{"formula": "MgSeTe (Te fraction 0.1875)/AlSb heterojunction on a (110) InP substrate", "xc": "ML-HSE06 with spin–orbit coupling", "remark": "this method failed a lab check", "conduction band offset (AlSb relative to MgSe0.8125Te0.1875) [eV]": -0.03}
{"formula": "Er5Si3 deposited on O-terminated diamond(111)", "xc": "ML-r2SCAN", "γ_int [J m⁻²]": -6.19}
{"formula": "Cs3NbO4 (cesium niobium oxide)", "sg": "Pnma", "xc": "ML-HSE06", "E_f [eV atom⁻¹]": -2.21}
{"formula": "Ni(BF4)2", "sg": "C2/c", "xc": "ML-HSE06", "ε_∞": 1.91}
{"formula": "Pd5AuAs2 (palladium gold arsenide)", "sg": "Immm", "case": "neutral palladium vacancy defect (Vac_{Pd}), Pd-rich", "xc": "ML-r2SCAN", "ΔE_f [eV]": 0.64}
{"formula": "SiGe (Ge fraction 0.25)/Si0.6875Ge0.1875Sn0.125 heterojunction on a (001) Si0.25Ge0.75 substrate", "xc": "ML-HSE06 with spin–orbit coupling", "remark": "this method failed a lab check", "conduction band offset (Si0.6875Ge0.1875Sn0.125 relative to Si0.75Ge0.25) [eV]": 0.23}
{"formula": "Bi2CuHf4S11F", "sg": "P21/m", "xc": "ML-r²SCAN+rVV10", "E_f [eV atom⁻¹]": -1.44}
{"formula": "amorphous SiO2/HfO2 with an oxide layer of 75% Sc and 25% Y", "xc": "ML-r2SCAN", "remark": "a learned potential made the glass; this method failed a lab check; the HfO2 is largely crystalline", "threshold voltage shift [V]": -0.188}
{"formula": "YTi3N5 (yttrium titanium nitride)", "sg": "P63/mmc", "case": "titanium hopping between interstitial positions, ion charge: 2, path: the easiest", "xc": "ML-HSE06 on a learned potential's paths", "E_m [eV]": 1.48}
{"formula": "Ir(001) on ZnF2(100) (rutile structure)", "xc": "ML-r²SCAN+rVV10 with HSE06 band edges", "barrier height Φ_Bn [eV]": 2.39}
{"formula": "(001) Ru2P2S surface", "sg": "Pbcn", "xc": "ML-r²SCAN+rVV10", "surface energy [J m⁻²]": 1.41}
{"formula": "NaIn2AlF6 (sodium indium aluminum fluoride)", "sg": "Fm-3m", "xc": "ML-r2SCAN", "effective mass of holes [m_e]": 2.36}
{"formula": "YZn3N3", "sg": "P63/mmc", "case": "O on N's site", "xc": "ML-HSE06", "remark": "further charges may be stable", "(+1/0) thermodynamic transition level above the valence band edge [eV]": 1.86}
{"formula": "amorphous Co69Ta23B8", "xc": "ML-r2SCAN", "remark": "a learned potential made the glass", "mass per unit volume [g/cm3]": 11.60}
{"formula": "Rb2SeO4", "sg": "Pnma", "case": "neutral oxygen vacancy defect (Vac_{O}), O-rich", "xc": "ML-r2SCAN", "ΔE_f [eV]": 1.57}
{"formula": "Sr3RuN3 (strontium ruthenium nitride)", "sg": "P63/m", "case": "(20-23) slab", "xc": "an ML model of the study of adsorption in HSE06+D4 (starting from r²SCAN's structures)", "adsorption energy of oxygen from HSE06 with the D4 dispersion correction [eV]": -1.19}
{"formula": "Sc2IrO6 (scandium iridium oxide)", "sg": "P42/mnm", "case": "(221) slab", "xc": "ML-r2SCAN", "ionization potential [eV]": 6.39}
{"formula": "Hf3H11N6O3PS2", "sg": "P-1", "xc": "ML-r²SCAN+rVV10", "average electron effective mass [m_e]": 3.4}
{"formula": "amorphous 57.3Al2O3·38.7SiO2·4Ta2O5", "xc": "ML-r²SCAN+rVV10", "remark": "a learned potential made the glass", "mass per unit volume [g/cm3]": 3.28}
{"formula": "ZnAl2SnO5 (zinc aluminum tin oxide)", "sg": "C2", "xc": "ML-r²SCAN+rVV10", "average electron effective mass [m_e]": 0.82}
{"formula": "Ca3TeO6", "sg": "R3", "xc": "ML-r2SCAN", "remark": "without LO-TO splitting", "maximum zone-center phonon frequency (no LO-TO splitting) [cm⁻¹]": 691}
{"formula": "Ti2MoN3", "sg": "P-3m1", "case": "neutral N vacancy, N-rich", "xc": "ML-r2SCAN", "ΔE_f [eV]": 1.10}
{"formula": "1L-MoS2 on a Pt(100) electrode", "xc": "ML-r²SCAN+rVV10", "ideal work of separation (unrelaxed) [J m⁻²]": 1.68}
{"formula": "stack with a mixed oxide of scandium (50%) and molybdenum (50%) between amorphous SiO2 and amorphous HfO2", "xc": "ML-r2SCAN", "remark": "a learned potential made the glass; this method failed a lab check; the HfO2 is largely crystalline", "threshold voltage shift [V]": -0.165}